* C6H4Ta4N2F8 (space group P-1): ML-GW (G0W0 from r2SCAN) estimated energy gap 2.55 eV
* Cs2HgS2 (space group Pbca), (100) surface: ML-r2SCAN+rVV10 ionization potential 3.84 eV
* InGaAs (50% In)/In0.375Al0.625As0.6875P0.3125 heterostructure grown on In0.375Al0.625As(001): ML-HSE06 with spin–orbit coupling (remark: this method failed a lab check) conduction band lineup (In0.375Al0.625As0.6875P0.3125 measured from In0.5Ga0.5As) 0.75 eV
* ZrS3 monolayer in contact with Au (110): ML-r2SCAN+rVV10 rigid work of separation 0.71 J m-2
* Zr3V2Si3 (space group Cmcm): ML-r2SCAN (remark: without LO-TO splitting) highest phonon wavenumber at q = 0 (without LO–TO splitting) 421 cm^-1
* Nd2CuTiO6 (space group P-1), temperature: 300: ML-r2SCAN lattice contribution to the thermal conductivity at 300 K (directional average, single isotope per element, r2SCAN + BTE) 3.9 W/m-K
* SrN2O6 (110) [Pa-3]/BaSiO3 (001) [P212121] junction: ML-r2SCAN+rVV10 with HSE06 band edges valence band lineup (SrN2O6 measured from BaSiO3) -1.43 eV
* K0.5Ag0.5NbO3/BiAlO3 on YScO3(001): an ML model of a dielectric-dependent hybrid with spin–orbit coupling (remark: this method failed a lab check) valence band lineup (K0.5Ag0.5NbO3 measured from BiAlO3) -0.13 eV
* Zn (0001) [P63/mmc]/Ca2SiO4 (010) [Pnma] interface: ML-r2SCAN+rVV10 with HSE06 band edges (remark: this method failed a lab check) Ec − EF at the interface 2.13 eV
* BaEr2P4Ru4Rh (space group I4/mmm): ML-r2SCAN plasma energy 3.54 eV
* (001) TlLaMo2O8 surface (space group I-4), from the bulk band edges: ML-r2SCAN ionization potential 6.79 eV
* (100) LaZrN2 surface (space group Fd-3m): an ML model of the study of adsorption in HSE06+D4 (starting from r2SCAN's structures) HSE06-D4 adsorption energy of NH3 -0.75 eV
* RuCuZn2Sb2 (space group I-42d): ML-HSE06 estimated energy gap 0.00 eV
* SrErCuS3 (space group Cmcm), paired Sr-on-Er and Er-on-Sr antisites, charge: 0: ML-r2SCAN energy cost of swapping two nearby atoms 1.60 eV
* RaHfS3 (space group Pnma): ML-HSE06 estimated energy gap 1.93 eV
* CoSi2 (111) [Fm-3m] deposited on GaN (11-20) [P63mc]: ML-r2SCAN+rVV10 (remark: this method failed a lab check) work of interfacial separation 2.37 J m-2